1. LaYAl2 in P4/mmm: ML-DFT (r2SCAN) bulk modulus B0 59 GPa
2. Mn2Ir in Fm-3m, cubic: ML-DFT (r2SCAN) bulk modulus B0 161 GPa
3. IrCoMo6 in C2/m, monoclinic: ML-DFT (r2SCAN) bulk modulus B0 274 GPa
4. Mn3TiS6 in R3: ML-DFT (r2SCAN) bulk modulus B0 80 GPa